| Formula | Space group | System | Functional | Remark | Result |
|---|---|---|---|---|---|
| TaPt3 on AlGaAs2(110) | - | - | ML-DFT (r2SCAN) | - | energy per unit interface area 0.82 J/m2 |
| Y$_{0.41}$Al$_{0.37}$Si$_{0.22}$O$_{1.61}$ glass | - | - | ML-DFT (r2SCAN) | a learned potential made the glass | energy of formation -3.38 eV per atom |
| CdSn4SeO9 | P21 | - | ML-r²SCAN+rVV10 | - | modulus of rigidity 51 GPa |
| WSe$_{2}$ monolayer/ZrC(100) | - | - | ML-r²SCAN+rVV10 with HSE06 band edges | this method failed a lab check | n-type barrier height 0.49 eV |
| C$_{11}$H$_{19}$N$_{4}$O$_{4}$P | P-1, no. 2 | - | ML-r²SCAN+rVV10 | - | modulus of rigidity 6.3 GPa |
| Zn$_{2}$SnSiP$_{4}$ (001) | I-4, no. 82 | - | ML-DFT (r2SCAN) | - | surface energy per unit area 1.01 J/m2 |
| Tm$_{2}$Pd$_{3}$GaIn$_{4}$ | P-4m2, no. 115 | - | ML-DFT (r2SCAN) | 4f levels left out | estimated band gap E$_{g}$ 0.00 eV |
| HfSnO$_{4}$ | Cmmm, no. 65 | vanadium incorporated on the Hf sublattice | ML-r²SCAN with HSE06 band edges | further charges may be stable | E(0/-) - E$_{VBM}$ 2.90 eV |
| CaAgZnAs2 | P3m1 | (0001) surface | ML-DFT (r2SCAN) | - | surface energy per unit area 0.49 J/m2 |
| Sc$_{3}$Ag (110) | P4$_{2}$/n, no. 86 | - | ML-r²SCAN+rVV10 | - | WF 3.37 eV |
| a-HfO$_{2}$ covered by crystalline Au$_{3}$V, with 4.5 interfacial O atoms per nm² | - | - | ML-DFT (r2SCAN) | a learned potential made the glass | W$_{sep}$ (unrelaxed) 2.73 J/m2 |
| Y2TeSeS | P4122 | - | ML-r²SCAN and r²SCAN+rVV10 | - | static k value 13.0 |
| CaNdGaO4 | I4mm | (110) surface | ML-r²SCAN+rVV10 | 4f levels left out | E$_{vac}$ − E$_{VBM}$ 6.23 eV |
| Zn$_{2}$Si$_{2}$As$_{3}$P | C2, no. 5 | Nb incorporated on the Si sublattice (NbSi) | ML-hybrid DFT (HSE06) | further charges may be stable | E(0/-) - E$_{VBM}$ 1.25 eV |
| Be$_{2}$Sn$_{2}$AsP$_{3}$ | C2, no. 5 | - | ML-DFT (r2SCAN) | - | conduction-band effective mass 0.39 m_e |
| C$_{28}$H$_{22}$Cl$_{2}$CuN$_{6}$O$_{2}$S$_{2}$ | P-1, no. 2 | - | ML-hybrid DFT (HSE06) | - | estimated band gap E$_{g}$ 2.78 eV |
| Cs4RbCuO2Se | P4/mmm | - | ML-hybrid DFT (HSE06) | - | estimated band gap E$_{g}$ 2.03 eV |
| Pt$_{3}$Si/AlSb(001) interface | - | - | ML-r²SCAN with HSE06 band edges | this method failed a lab check | n-type barrier height 1.01 eV |
| HgZnTe$_{2}$ | Cm, no. 8 | - | ML-DFT (r2SCAN) | - | electronic contribution to the dielectric constant from r2SCAN 10.5 |
| RaFrO$_{2}$Cl | Cmcm, no. 63 | - | ML-DFT (r2SCAN) | without LO-TO splitting | highest-frequency Γ mode without LO–TO splitting 812 cm^-1 |
| CsTl8Cl | P3m1 | (10-11) surface | ML-r²SCAN+rVV10 | - | surface energy per unit area 0.36 J/m2 |
| MgHgGe$_{2}$As$_{4}$ | I-4, no. 82 | - | ML-GW (G0W0 from r²SCAN) | - | estimated band gap E$_{g}$ 0.62 eV |
| TiIr/c-BN(001) interface | - | - | ML-r²SCAN with HSE06 band edges | this method failed a lab check | n-type barrier height 3.36 eV |
| a-SiO$_{2}$ covered by crystalline NbTaN$_{2}$ | - | - | ML-DFT (r2SCAN) | a learned potential made the glass; this method failed a lab check | eWF 4.73 eV |
| NaLiHfBr₆ | P3̄1c | - | ML-r²SCAN+rVV10 | - | conduction-band effective mass 4.1 m_e |
| TaNb$_{2}$Mo$_{3}$ | P4/mmm, no. 123 | - | ML-DFT-PBEsol | - | estimated band gap E$_{g}$ 0.00 eV |
| SiBaNaF6 | Cc | at 300 K | ML-r²SCAN+U | - | isotopically pure κ$_{ph}$ 0.82 W/mK |
| Y$_{4}$C$_{2}$BiSb | P-6m2, no. 187 | - | ML-DFT (r2SCAN) | - | bulk modulus K 86 GPa |
| TlBiTeS | P1, no. 1 | - | ML-r²SCAN+rVV10 | - | m$_{h}$ 0.35 m_e |
| Ca$_{4}$Lu$_{6}$O$_{12}$(SO$_{4}$) | P2$_{1}$, no. 4 | - | ML-DFT (r2SCAN) | without LO-TO splitting | highest-frequency Γ mode without LO–TO splitting 960 cm^-1 |
| CeIrAl | P-62m, no. 189 | - | ML-DFT (r2SCAN) | - | unscreened plasma frequency 2.09 eV |
| WIr$_{3}$/AlP(001) interface | - | - | ML-DFT (r2SCAN) | - | energy per unit interface area 1.20 J/m2 |